Values estimated by a neural network for materials that may not exist (not simulated directly)

ML-r²SCAN+rVV10 predicts that MoSi2-type OsAl2(001) on trigonal CaMg2N2(0001) (remark: this method failed a lab check) has an ideal work of separation of 1.51 J/m^2.
ML-r²SCAN+rVV10 predicts that B2 NdCd(110) on monoclinic Ba2TiO4(10-1) (remark: this method failed a lab check) has an ideal work of separation of 1.24 J/m^2.